Cs6Br5 (C2/m)
functional: ML-r²SCAN+rVV10
cohesive energy (E<sub>coh</sub>): 2.89 eV/atom

RuPoBr (C2/m)
functional: ML-r²SCAN+rVV10
cohesive energy (E<sub>coh</sub>): 3.76 eV/atom

Mn<sub>12</sub>SbP<sub>3</sub> (P1, triclinic)
functional: ML-r²SCAN
cohesive energy (E<sub>coh</sub>): 3.52 eV/atom

K2Li3RhO4 (P41212)
functional: ML-r²SCAN+rVV10
cohesive energy (E<sub>coh</sub>): 4.00 eV/atom

Ru<sub>12</sub>La<sub>2</sub>P<sub>7</sub> (P-6, hexagonal)
functional: ML-r²SCAN
cohesive energy (E<sub>coh</sub>): 5.91 eV/atom

Ag<sub>3</sub>P<sub>2</sub>S<sub>8</sub> (P-3m1, trigonal)
functional: ML-r²SCAN+rVV10
cohesive energy (E<sub>coh</sub>): 3.32 eV/atom

Sb<sub>2</sub>IrTe<sub>5</sub> (P-3m1, trigonal)
functional: ML-r²SCAN+rVV10
cohesive energy (E<sub>coh</sub>): 3.37 eV/atom

V<sub>7</sub>Ni<sub>3</sub>O<sub>20</sub> (Cmmm, orthorhombic)
functional: ML-r²SCAN
cohesive energy (E<sub>coh</sub>): 5.68 eV/atom

Co<sub>3</sub>HfSi<sub>2</sub> (P6/mmm, hexagonal)
functional: ML-r²SCAN
cohesive energy (E<sub>coh</sub>): 5.57 eV/atom

Cr<sub>2</sub>Ir<sub>2</sub>Sr (I4/mmm, tetragonal)
functional: ML-r²SCAN
cohesive energy (E<sub>coh</sub>): 4.81 eV/atom

RhNiPtGe<sub>2</sub> (P4/nmm, tetragonal)
functional: ML-r²SCAN
cohesive energy (E<sub>coh</sub>): 5.13 eV/atom

Mo<sub>3</sub>Ca<sub>2</sub>O<sub>8</sub> (P6<sub>3</sub>mc, hexagonal)
functional: ML-r²SCAN
cohesive energy (E<sub>coh</sub>): 5.86 eV/atom

PtCo<sub>5</sub> (P-62m, hexagonal)
functional: ML-r²SCAN
cohesive energy (E<sub>coh</sub>): 4.91 eV/atom

Fe<sub>3</sub>W<sub>2</sub>Si (P6<sub>3</sub>/mmc, hexagonal)
functional: ML-r²SCAN
cohesive energy (E<sub>coh</sub>): 5.93 eV/atom

Hg<sub>2</sub>Li<sub>3</sub>NaO<sub>4</sub> (C2/c, monoclinic)
functional: ML-r²SCAN
cohesive energy (E<sub>coh</sub>): 3.12 eV/atom

Sn<sub>3</sub>Ag<sub>4</sub>TcLa<sub>5</sub>Li<sub>4</sub> (Ibam, orthorhombic)
functional: ML-r²SCAN+rVV10
cohesive energy (E<sub>coh</sub>): 3.76 eV/atom